Learned estimates of DFT results for real and hypothetical materials (not first-principles results):

Calculations on Ag2PbSnS4 [Pc] with ML-r²SCAN+rVV10 yield a G of 12 GPa. Calculations on C4H8CoO5 [C222] with ML-r²SCAN+U+rVV10 yield a conduction-band effective mass of 32 m_0. Calculations on CaCdNi6O8 [C2/m] with ML-r²SCAN+U yield a hole mass of 1.6 m_0. Calculations on La13Ge2SBr12N2 [P63/mmc] with ML-PBEsol yield an estimated band-gap energy of 0.0 eV. Calculations on BeInGeN3 [Cc] with ML-HSE06 yield an estimated band-gap energy of 3.1 eV. Calculations on Pd(110) deposited on GaP(110) with ML-r²SCAN+rVV10 with HSE06 band edges (remark: this method failed a lab check) yield a Schottky barrier height for electrons of 1.4 eV. Calculations on non-crystalline Bi0.46Si0.4Zr0.14O1.77 with ML-r²SCAN+rVV10 (remark: a learned potential made the glass) yield a formation energy E_f of -2.4 eV per atom. With ML-r2SCAN, we obtain for the interface between LaSi and GaSb(110) a specific interface energy γ_i of -0.5 J/m². Calculations on YPd4Zn2Al [R-3m] with ML-r2SCAN yield a free-carrier plasma frequency of 5.8 eV. Calculations on La in the Ag matrix (T = 600 K) with ML-r2SCAN yield a free energy of grain boundary segregation of -0.9 eV. With ML-HSE06+SOC, we obtain for the Al0.875Ga0.125As0.875Sb0.125–In0.6875Ga0.3125As0.8125P0.1875 heterointerface, coherently strained to (001)-oriented GaAs (remark: this method failed a lab check) a valence band lineup (first layer measured from the second layer) of -0.3 eV. Calculations on GaZrSe3 [C2/m] with ML-r²SCAN+rVV10 yield a G of 19 GPa. With an ML model of a dielectric-dependent hybrid+SOC, we obtain for LaScO3/La0.5Bi0.5Al0.25Sc0.75O3 on CaZrO3(001) (remark: this method failed a lab check) a conduction band lineup (second layer measured from the first layer) of -1.7 eV. With ML-r2SCAN, we obtain for Rb3TaF8 [P63mc] (remark: without LO-TO splitting) a top zone-centre optical mode of 632 1/cm. Calculations on Al2O3 with a crystalline MoWC2 metal gate, with 4.5 interfacial O atoms per nm² with ML-r2SCAN (remark: a learned potential made the glass; this method failed a lab check) yield an effective gate work function φ_m,eff of 4.6 eV. Calculations on 2L-FeSb2O3I2 with ML-r²SCAN+rVV10 (remark: this method failed a lab check) yield an ideal work of separation of 0.26 J/m².